# Neural-network predictions for real and hypothetical materials (not first-principles results)

amorphous Sb8Si3Te68S21
functional: ML-r2SCAN with HSE06's shift
remark: a learned potential made the glass; this method failed a lab check
estimated Tauc gap: 0.60 eV

amorphous Sn–W–Sc–O (12.2 at.% Sn, 11.6 at.% W, 6.7 at.% Sc and 69.4 at.% O)
functional: ML-r2SCAN with HSE06's shift
remark: a learned potential made the glass; this method failed a lab check
estimated Tauc gap: 4.00 eV

amorphous Bi54Te46 oxide
functional: ML-r2SCAN with HSE06's shift
remark: a learned potential made the glass; this method failed a lab check
estimated Tauc gap: 3.46 eV

amorphous B41P30Y19Si10 oxide
functional: ML-r2SCAN with HSE06's shift
remark: a learned potential made the glass; this method failed a lab check
estimated Tauc gap: 7.07 eV

amorphous GeSiTeSe (atomic ratio Ge:Si:Te:Se = 16:18:53:13)
functional: ML-r2SCAN with HSE06's shift
remark: a learned potential made the glass; this method failed a lab check
estimated Tauc gap: 0.87 eV

amorphous Mg78Al22 oxide
functional: ML-r2SCAN with HSE06's shift
remark: a learned potential made the glass; this method failed a lab check
estimated Tauc gap: 4.41 eV

amorphous AsTeS (atomic ratio As:Te:S = 36:30:34)
functional: ML-r2SCAN with HSE06's shift
remark: a learned potential made the glass; this method failed a lab check
estimated Tauc gap: 1.06 eV

amorphous W–Ta–Bi–O (13.6 at.% W, 11.7 at.% Ta, 1.9 at.% Bi and 72.8 at.% O)
functional: ML-r2SCAN with HSE06's shift
remark: a learned potential made the glass; this method failed a lab check
estimated Tauc gap: 4.07 eV

amorphous Zr60Al26Si14 oxide
functional: ML-r2SCAN with HSE06's shift
remark: a learned potential made the glass; this method failed a lab check
estimated Tauc gap: 5.34 eV

amorphous Ti–Y–B–O–N (20.2 at.% Ti, 10.1 at.% Y, 8.5 at.% B, 47.1 at.% O and 14.1 at.% N)
functional: ML-r2SCAN with HSE06's shift
remark: a learned potential made the glass; this method failed a lab check
estimated Tauc gap: 3.54 eV

amorphous Al–Hf–Si–O (24.7 at.% Al, 6.4 at.% Hf, 6.4 at.% Si and 62.5 at.% O)
functional: ML-r2SCAN with HSE06's shift
remark: a learned potential made the glass; this method failed a lab check
estimated Tauc gap: 6.05 eV

amorphous Ge47Si35Ca18 oxide
functional: ML-r2SCAN with HSE06's shift
remark: a learned potential made the glass; this method failed a lab check
estimated Tauc gap: 5.08 eV

amorphous In41Ti27B17Ga15 oxide
functional: ML-r2SCAN with HSE06's shift
remark: a learned potential made the glass; this method failed a lab check
estimated Tauc gap: 3.87 eV

amorphous Ta–Sr–O (18.7 at.% Ta, 17.3 at.% Sr and 64 at.% O)
functional: ML-r2SCAN with HSE06's shift
remark: a learned potential made the glass; this method failed a lab check
estimated Tauc gap: 5.19 eV

amorphous La–Ta–Zr–O (16.9 at.% La, 14.5 at.% Ta, 2.4 at.% Zr and 66.3 at.% O)
functional: ML-r2SCAN with HSE06's shift
remark: a learned potential made the glass; this method failed a lab check
estimated Tauc gap: 5.11 eV

amorphous Sr–Ge–O (21 at.% Sr, 19.4 at.% Ge and 59.7 at.% O)
functional: ML-r2SCAN with HSE06's shift
remark: a learned potential made the glass; this method failed a lab check
estimated Tauc gap: 4.50 eV